Estimated by a model fitted to DFT

* Ti3B4(001) [Immm]/Si(110) [Fd-3m]: surrogate r²SCAN+rVV10 (remark: this method failed a lab check: work of separation) work of separation 3.26 J/m²
* NbGe2(10-10) [P6_222]/CuRhO2(10-14) [R-3m]: surrogate r²SCAN+rVV10 (remark: this method failed a lab check: work of separation) work of separation 2.64 J/m²
* MoO2(100) [P2_1/c]/Pd2Si(0001) [P-62m]: surrogate r²SCAN+rVV10 work of separation 1.54 J/m²
* Im-3m Cr(111) on P-3m1 Sc2C(0001): surrogate r²SCAN+rVV10 work of separation 2.43 J/m²
* ZrRu(100) [Pm-3m]/Cu(111) [Fm-3m]: surrogate r²SCAN+rVV10 work of separation 3.51 J/m²
* Cmcm ZrGe2(021) on P-6m2 MoP(10-10): surrogate r²SCAN+rVV10 work of separation 1.81 J/m²
* Cu(001)/rutile-structured GeO2(101) interface: surrogate r²SCAN+rVV10 (remark: this method failed a lab check: a work of adhesion's change between two substrates) work of separation 1.68 J/m²
* YMg(100) [Pm-3m]/GdTaO4(001) [P2/c]: surrogate r²SCAN+rVV10 (remark: this method failed a lab check: work of separation) work of separation 2.68 J/m²
* PtSe2(0001) [P-3m1]/Os(10-10) [P6_3/mmc]: surrogate r²SCAN+rVV10 work of separation 1.72 J/m²
* W(111) [Pm-3n]/MoTe2(001) [P2_1/m]: surrogate r²SCAN+rVV10 work of separation 2.39 J/m²
* Fm-3m YH2(111) on Pmmn Cu3Ge(001): surrogate r²SCAN+rVV10 work of separation 1.84 J/m²
* YSi2(101) [I4_1/amd]/BaH2(100) [Pnma]: surrogate r²SCAN+rVV10 (remark: this method failed a lab check: work of separation) work of separation 1.22 J/m²